ML-r2SCAN+rVV10 with HSE06 band edges predicts that I$\bar{4}$2m Zr$_{3}$GeO$_{8}$(101)/Pbcn AlTaO$_{4}$(001), coincidence cell 3 has a VBO (Zr$_{3}$GeO$_{8}$ − AlTaO$_{4}$) of 0.12 eV.
ML-r2SCAN+rVV10 with HSE06 band edges predicts that P$\bar{6}$m2 GaSe(0001)/Pm$\bar{3}$m KNiF$_{3}$(110) has a VBO (GaSe − KNiF$_{3}$) of 3.38 eV.
ML-r2SCAN+rVV10 with HSE06 band edges gives Pm$\bar{3}$m Mg$_{3}$NF$_{3}$(100)/Fm$\bar{3}$m ZrO$_{2}$(111), coincidence cell 2 a VBO (Mg$_{3}$NF$_{3}$ − ZrO$_{2}$) of 1.23 eV.
ML-r2SCAN+rVV10 with HSE06 band edges predicts that P6$_{3}$mc AlN(0001)A/R$\bar{3}$m RbDyO$_{2}$(10$\bar{1}$1) (remark: 4f levels left out) has a VBO (AlN − RbDyO$_{2}$) of 0.92 eV.
ML-r2SCAN+rVV10 with HSE06 band edges predicts that P6$_{3}$/mmc CuScO$_{2}$(10$\bar{1}$0)/P4/nmm TmOI(001) (remark: 4f levels left out) has a VBO (CuScO$_{2}$ − TmOI) of 0.97 eV.
ML-r2SCAN+rVV10 with HSE06 band edges predicts that Cc BiScO$_{3}$(010)/R$\bar{3}$m NaInS$_{2}$(10$\bar{1}$4) has a VBO (BiScO$_{3}$ − NaInS$_{2}$) of -0.74 eV.
ML-r2SCAN+rVV10 with HSE06 band edges gives Pm$\bar{3}$m SrTiO$_{3}$(110)/F$\bar{4}$3m GaSb(110) a VBO (SrTiO$_{3}$ − GaSb) of -3.29 eV.
ML-r2SCAN+rVV10 with HSE06 band edges predicts that Cmcm DyCl3(001) on P-3m1 CaMg2As2(0001) (remark: 4f levels left out) has a VBO (DyCl$_{3}$ − CaMg$_{2}$As$_{2}$) of -4.58 eV.
ML-r2SCAN+rVV10 with HSE06 band edges gives I$\bar{4}$2d CuBSe$_{2}$(103)/P$\bar{3}$m1 La$_{2}$O$_{3}$(0001) a VBO (CuBSe$_{2}$ − La$_{2}$O$_{3}$) of 1.77 eV.
ML-r2SCAN+rVV10 with HSE06 band edges predicts that Pnma Mg$_{2}$SiO$_{4}$(100)/Pna2$_{1}$ MgSiN$_{2}$(120) has a VBO (Mg$_{2}$SiO$_{4}$ − MgSiN$_{2}$) of -2.09 eV.
ML-r2SCAN+rVV10 with HSE06 band edges predicts that F-43m InAs(110) on R-3m Ba3Nb2O8(01-12) has a VBO (InAs − Ba$_{3}$Nb$_{2}$O$_{8}$) of 3.17 eV.
ML-r2SCAN+rVV10 with HSE06 band edges predicts that F-43m GaAs(100) on P21/m TiS3(101) has a VBO (GaAs − TiS$_{3}$) of 0.59 eV.
ML-r2SCAN+rVV10 with HSE06 band edges gives I-42d SiO2(101) on R-3 ScCl3(0001) a VBO (SiO$_{2}$ − ScCl$_{3}$) of -1.29 eV.
ML-r2SCAN+rVV10 with HSE06 band edges gives Pm$\bar{3}$m SrZrO$_{3}$(110)/R$\bar{3}$m RbYS$_{2}$(10$\bar{1}$4) a VBO (SrZrO$_{3}$ − RbYS$_{2}$) of -1.71 eV.
ML-r2SCAN+rVV10 with HSE06 band edges gives P-3m1 SrMg2As2(0001) on I-42m Cu2CdSnTe4(103) a VBO (SrMg$_{2}$As$_{2}$ − Cu$_{2}$CdSnTe$_{4}$) of -0.13 eV.
ML-r2SCAN+rVV10 with HSE06 band edges predicts that Fm$\bar{3}$m CaTe(100)/C2/c InNbO$_{4}$(110), coincidence cell 3 has a VBO (CaTe − InNbO$_{4}$) of 3.24 eV.
ML-r2SCAN+rVV10 with HSE06 band edges predicts that I$\bar{4}$2d ZnGeP$_{2}$(100)/P$\bar{3}$m1 Rb$_{2}$PtC$_{2}$(10$\bar{1}$0) has a VBO (ZnGeP$_{2}$ − Rb$_{2}$PtC$_{2}$) of -0.78 eV.
ML-r2SCAN+rVV10 with HSE06 band edges gives P6$_{3}$/mmc MoSe$_{2}$(0001)/P2$_{1}$/c ZrO$_{2}$(110) a VBO (MoSe$_{2}$ − ZrO$_{2}$) of 1.43 eV.
ML-r2SCAN+rVV10 with HSE06 band edges predicts that Fm$\bar{3}$m MgO(100)/R$\bar{3}$c NdAlO$_{3}$(10$\bar{1}$4), coincidence cell 2 (remark: 4f levels left out) has a VBO (MgO − NdAlO$_{3}$) of 1.18 eV.
ML-r2SCAN+rVV10 with HSE06 band edges predicts that F-43m YNiSb(110) on P-43m Cu3TaSe4(110) has a VBO (YNiSb − Cu$_{3}$TaSe$_{4}$) of 1.35 eV.
ML-r2SCAN+rVV10 with HSE06 band edges predicts that P4$_{2}$/mnm MgTa$_{2}$O$_{6}$(100)/Cmcm SnSe(010) has a VBO (MgTa$_{2}$O$_{6}$ − SnSe) of -4.20 eV.
ML-r2SCAN+rVV10 with HSE06 band edges gives Pm$\bar{3}$m Na$_{3}$OCl(100)/P$\bar{4}$m2 InGaP$_{2}$(100) [zincblende (110)] a VBO (Na$_{3}$OCl − InGaP$_{2}$) of -1.56 eV.
ML-r2SCAN+rVV10 with HSE06 band edges predicts that Pca2$_{1}$ ZrO$_{2}$(110)/R$\bar{3}$m RbLuSe$_{2}$(11$\bar{2}$0) has a VBO (ZrO$_{2}$ − RbLuSe$_{2}$) of -2.81 eV.
ML-r2SCAN+rVV10 with HSE06 band edges predicts that Pbcn CaNb2O6(110) on P-3m1 MgAl2C2(0001) has a VBO (CaNb$_{2}$O$_{6}$ − MgAl$_{2}$C$_{2}$) of -3.94 eV.
ML-r2SCAN+rVV10 with HSE06 band edges predicts that Fddd Ag$_{2}$SeO$_{4}$(001)/I$\bar{4}$2m NiSi$_{3}$P$_{4}$(101) has a VBO (Ag$_{2}$SeO$_{4}$ − NiSi$_{3}$P$_{4}$) of -1.39 eV.
ML-r2SCAN+rVV10 with HSE06 band edges gives R$\bar{3}$c TeO$_{3}$(11$\bar{2}$0)/R$\bar{3}$m RbDyS$_{2}$(10$\bar{1}$4) (remark: 4f levels left out) a VBO (TeO$_{3}$ − RbDyS$_{2}$) of -2.67 eV.
ML-r2SCAN+rVV10 with HSE06 band edges predicts that Fm$\bar{3}$m K$_{2}$Se(110)/Pnma LaScO$_{3}$(001) has a VBO (K$_{2}$Se − LaScO$_{3}$) of 1.06 eV.
ML-r2SCAN+rVV10 with HSE06 band edges predicts that Fm$\bar{3}$m Mg$_{2}$Ge(110)/F$\bar{4}$3m SiGe(110) has a VBO (Mg$_{2}$Ge − SiGe) of -0.06 eV.
ML-r2SCAN+rVV10 with HSE06 band edges predicts that Fm$\bar{3}$m BaSe(100)/R$\bar{3}$m Bi$_{2}$Se$_{3}$(0001) has a VBO (BaSe − Bi$_{2}$Se$_{3}$) of 0.59 eV.
ML-r2SCAN+rVV10 with HSE06 band edges gives R$\bar{3}$m YOF(0001)/I$\bar{4}$2d CuInS$_{2}$(101) a VBO (YOF − CuInS$_{2}$) of -2.25 eV.
ML-r2SCAN+rVV10 with HSE06 band edges predicts that F$\bar{4}$3m ThNiSn(110)/Pnma CaSnO$_{3}$(010) has a VBO (ThNiSn − CaSnO$_{3}$) of 3.55 eV.
ML-r2SCAN+rVV10 with HSE06 band edges gives P-3m1 MgAl2C2(10-11) on P63/mmc MoTe2(0001) a VBO (MgAl$_{2}$C$_{2}$ − MoTe$_{2}$) of 0.81 eV.